Surrogate-model predictions

Task: estimate the estimated r²SCAN+rVV10 result for a film of rhombohedral LiPb (11-20) on hexagonal CdSe (11-20) (remark: this method failed a lab check: work of separation).
Answer: work of separation W_sep 0.56 J m⁻²